formula  symmetry  method  stiffness matrix element C44 [GPa]
AlInLaN  P4/nmm, #129  ML-r2SCAN  37.7
C10H7Cl2SrO  P-1, #2  ML-r2SCAN+rVV10  8.4
As2CoPdSr  I-4m2, #119  ML-r2SCAN  44.4
Al3SrZn2  P6/mmm, #191  ML-r2SCAN  40.7
CuMnS12V4  C2, #5  ML-r2SCAN+U  15.5
In4IrPd5  P4/mmm, #123  ML-r2SCAN  67.1
Al2Cu10Na  Fmmm, #69  ML-r2SCAN  43.9
V3Rh2Pt3  Immm  ML-r2SCAN  157.1
AsRbTe2Y2  P63/mmc, #194  ML-r2SCAN+rVV10  26.7
Ba4SrZn5  P4/mmm  ML-r2SCAN  16.8
MnIn2F6  Imma  ML-r2SCAN  18.2
BeF2  Ibam, #72  ML-r2SCAN+rVV10  24.9
CoPPdY2  Imm2, #44  ML-r2SCAN  39.6
ErGaSnZn  Pmmm, #47  ML-r2SCAN  36.9
LaS6Tl9  I4/m, #87  ML-r2SCAN+rVV10  14.4
SrYZn4  P6/mmm, #191  ML-r2SCAN  21.7
B2Cu2Ti  I4/mmm, #139  ML-r2SCAN  146.3
PS2Se2Th5  P4/nmm, #129  ML-r2SCAN  33.3
Cl3CrIn  P-1, #2  ML-r2SCAN+U+rVV10  8.1
Pt4InSn3  P63/mmc  ML-r2SCAN  49.2
Ag5F2  C2/m, #12  ML-r2SCAN  23.7
Y6V2InGeMo2  C2/m  ML-r2SCAN+rVV10  42.2
Ba2IrLuSe6  Fm-3m, #225  ML-r2SCAN  23.9
YCs2ScS4  P2/m  ML-r2SCAN+rVV10  29.5